Compound; Space group; Case; Method; Result
TaZr2C3; P-3m1, #164; -; ML-r²SCAN; cohesion energy 7.90 eV atom⁻¹
La3Sc7Ir4; C2/m, #12; -; ML-r²SCAN; density of states at the Fermi level 0.96 per eV per atom
AlICl; C2/m, #12; -; ML-r2SCAN+rVV10 shifted to the HSE06 gap; static index of refraction (electronic only) 1.97
SrLaLiS3; Cmcm, #63; -; ML-r2SCAN+SOC; valence-band linear Rashba/Dresselhaus spin-splitting coefficient 0.0000 eV Å
Mg3Co3Ge2As4Ru3; I4mm, #107; -; ML-r²SCAN; ε″ (interband, 2 eV) 17.3
C22H30N12NiO8; P-1, #2; -; ML-r2SCAN+rVV10 shifted to the HSE06 gap; n at 589 nm 1.73
Rb2Sc2PaTe6; Aem2, #39; -; ML-r2SCAN+rVV10; magnetic moment 0.042 Bohr magnetons per atom
Fe4MoRh5; P4/mmm, #123; -; ML-r²SCAN; cohesion energy 5.34 eV atom⁻¹
MnSn5Se6; C2/m, #12; -; ML-HSE; optical polarizability 60.5 Å³ per formula unit
Cs2PoI6; Fm-3m; -; ML-r2SCAN+rVV10; electron effective mass for density of states calculations 0.72 m0
Ba7Ga2SiGe6Pd2; Pmc21, #26; -; ML-r²SCAN; abs. cross section per particle volume (small sphere in water, 700–1350 nm) 5.52 μm²/μm³
BaY12Ga4Pd2; I4/m; -; ML-r²SCAN; mass density 5.33 g/cc
MgTe(PO4)2; P-1, #2; -; ML-r2SCAN+U and HSE06; lattice contribution to the static dielectric constant 7.2
BaAg2ZnAl; Pmm2, #25; -; ML-r²SCAN; abs. cross section per particle volume (small sphere in water, 400–700 nm) 23.9 μm²/μm³
SrCeSn2O7; C2, #5; -; ML-r²SCAN; gap to the next-higher conduction band 0.09 eV
Zr4Al3Cu; P4/mmm, #123; -; ML-r²SCAN; electron spin polarisation at εF 0 %
LiAgSe; P4/mmm, #123; (111) surface; ML-r2SCAN+rVV10; estimated surface bandgap Eg 0.83 eV
LiYTeSe; P41, #76; -; ML-r2SCAN+rVV10; conduction-band effective mass along c 0.58 m0
Y2Sc2AlGeN2; P63mc, #186; -; ML-r²SCAN; ε″ (interband, 3 eV) 9.1
Mg3IrRh4; Pmmm, #47; -; ML-r²SCAN; imaginary dielectric function ε2(633 nm) 24.9
Sc4SbAsSe2; P2/m, #10; -; ML-r²SCAN; ρλ figure of merit along the worst transport axis 19.8 ×10⁻¹⁶ Ω m²
HNpI6; C2/m, #12; -; ML-r2SCAN+rVV10; hole density-of-states effective mass 2.87 m0
Nb2CoNiAs2P2W2; P3, #143; -; ML-r²SCAN; average interband ε₂ between 800 and 2500 nm 36.0
V6Ga3S2O; Pmma; -; ML-r²SCAN; volume 14.1 Å3/atom